Machine-learning estimates, not calculations

Crystal; Theory; Interfacial work of separation [J/m²]
NbTe4(100) on FeAl6(111); ML-r²SCAN+rVV10; 0.96
PdGe(011) on Cu3Au(100); ML-r²SCAN+rVV10; 2.62